| formula | space group | system | theory | remark | ΔE_f of the defect at midgap under optimal growth conditions for its formation [eV] |
|---|---|---|---|---|---|
| BiTaO4 | Pbcn | Ni interstitial (Ni_i) | an ML model of the study of a defect (r2SCAN, against HSE06's band edges) | further charges may be stable | 0.5 |